This document contains no calculations or measurements, only machine-learned estimates of what each named method would give. Some random noise has been added.

The ML-predicted r2SCAN interfacial dopant segregation energy for C at an interstitial site at the boundary between Ge(111) and a film of Ir$_{2}$Si (Co2Si type) (remark: an idealized interface) is -2.1 eV.
Next is the Ru interstitial in the interfacial region of V$_{3}$Ge/Si(111) (remark: an idealized interface), where ML-predicted r2SCAN puts the segregation energy (minimum dopant energy over interface sites minus its energy within the semiconductor) at about -3.68 eV.
For one Nb atom in an interstitial position at the interface of LaGe on Si(110) (remark: an idealized interface), the interface segregation energy (lowest-energy interface site minus semiconductor bulk site) at the ML-predicted r2SCAN level of theory is -2.58 eV.
For the H-Ag pair (H(i)–Ag(i)) in HfSiO4 (I4_1/amd), the binding energy of the complex (energy released on pairing) for neutral defects expected from ML-predicted HSE06 is about 0.76 eV.
For the Nb interstitial at the boundary between Si(001) and a film of Mg$_{0.8}$Al$_{0.2}$O$_{1.1}$ (remark: an idealized interface; a learned potential made the glass), we find the ML-predicted r2SCAN dopant segregation energy (positive if the dopant prefers the semiconductor interior to every interface site) to be 1.4 eV.
Turning to a dopant-vacancy complex of composition B2P2V in α-Ge, the ML-predicted HSE06 overall cluster binding energy (all species neutral, positive when more stable than the fully separated parts) amounts to 3.6 eV.
